{"formula": "rhombohedral zinc lanthanum selenide (Zn₃La₂Se₆)", "sg": "R3", "case": "selenium interstitial, in the growth that favours it most", "xc": "ML-r2SCAN+rVV10 with HSE06 band edges", "remark": "further charges may be stable", "formation energy E_f of the defect with charge +2 for a Fermi level at the top of the valence band [eV]": 0.32}
{"formula": "rhombohedral cesium potassium dysprosium selenide (Cs₃K₂Dy₅Se₁₀)", "sg": "R-3", "case": "samarium on the dysprosium site, in the growth that favours it most", "xc": "ML-r2SCAN+rVV10 with HSE06 band edges", "remark": "further charges may be stable", "formation energy E_f of the defect with charge +2 for a Fermi level at the top of the valence band [eV]": 0.60}